The following values are all machine-learning estimates of the named functional's results, rather than calculations or measurements. Some random noise has been added.

In the case of a gallium atom occupying a titanium lattice site paired with a native titanium interstitial (Ga(Ti)–Ti(i)) in anatase (TiO2), the pair binding energy (neutral defects, > 0 is attractive) from surrogate HSE is 3.54 eV.
Using surrogate r²SCAN+rVV10, we find that the work of separation for BaO-terminated barium titanate (001) coated with palladium(001), with titanium at 0.90 monolayer coverage at the boundary (remark: this method failed a lab check: a work of adhesion's change between two substrates) is about 1.9 J/m2.
What does surrogate HSE give for the interstitial trapping energy (energy before capture minus energy after, neutral charge states throughout) of one chlorine atom in an interstitial position held at the dopant-decorated vacancy Be2V in elemental silicon-I? 5.0 eV.
Entry for an extra chromium atom between lattice sites bound to a vacancy with two N on neighbouring lattice sites in Si (remark: all defects neutral): surrogate HSE incremental interstitial binding energy = about 1.67 eV.
Q: What is the surrogate r²SCAN segregation energy (final minus initial energy as the dopant leaves the semiconductor interior for the best interface site) for substitutional boron where yttrium dicarbide meets silicon(110) (remark: an idealized interface)? A: -0.81 eV.
For an interface between ZrW2 and silicon(110) containing gold at an interstitial site (remark: an idealized interface), surrogate r²SCAN gives the segregation energy per atom (most stable interface position minus a position inside the semiconductor) as -3.08 eV.
Here the association energy (positive = bound) for neutral pair from neutral constituents for the complex formed by C at the Ge position and Pd at the Ge position (C_{Ge}–Pd_{Ge}) in zinc blende Si0.5Ge0.5 (F-43m, ordered alloy structure) is given by surrogate HSE as 0.20 eV.
The predicted total vacancy-dopant binding energy for the P2SV cluster in silicon-I (remark: all defects neutral), using surrogate HSE, is 6.3 eV.
In surrogate HSE, the interstitial-to-cluster binding energy associated with the defect in α-Ge made by adding one oxygen atom in an interstitial position to a monovacancy with one B substituted in its first shell (remark: all defects neutral) is 2.67 eV.
Method: surrogate HSE; property: binding energy (positive if they attract) (between neutral defects); structure: the complex formed by a sodium-on-cerium substitution and an iron-on-cerium substitution in fluorite CeO2; value: 0.9 eV.
The short answer is that the surrogate r²SCAN work of separation (relaxed separated slabs minus the joined interface, per unit area, with the impurity on its preferred side) for silver(111) in contact with C-terminated tungsten carbide (0001) across an interface containing sulfur at 0.86 monolayer coverage (remark: not checked against measurements) is about 0.2 J/m2.
Our surrogate r²SCAN+rVV10 estimate of the impurity-modified work of separation for the indium(101)-on-disilicon dinitride oxide (010) interface carrying chlorine at 7.0 atoms per nm² (remark: this method failed its lab check) is 1.0 J/m2.
Using surrogate HSE, we find that the total neutral-cluster binding energy for a dopant-vacancy complex of composition Zn2SnV in Ge is 2.7 eV.
Turning to a Br–vacancy defect pair (Br_{Si}–V_{Si}) in diamond cubic silicon, the surrogate HSE binding energy (positive if they attract) (between neutral defects) amounts to about 3.2 eV.
The entry for an extra platinum atom between lattice sites at the interface of V3Ge on silicon(001) (remark: an idealized interface) records the surrogate r²SCAN minimum segregation energy (interface minus semiconductor interior, at the most favourable site) as -2.3 eV.
Method: surrogate r²SCAN+rVV10; property: work of adhesion (energy per area to part the interface into relaxed surfaces, leaving the impurity where the energy is lower); structure: Ti-terminated Ti2SC(0001) covered first with 1/4 ML of chromium and then with gold(111) (remark: this method has passed no lab check, and failed one on pairs that react); value: 4.0 J/m2.
